Estimated by a model fitted to DFT

Q: What does ML-estimated HSE06 give for Ba on Hf's site next to Mn on Hf's site in monoclinic HfO2 (P21/c)?
A: The association energy for Ba_Hf(0) + Mn_Hf(0) → Ba_Hf–Mn_Hf(0) is 1.22 eV.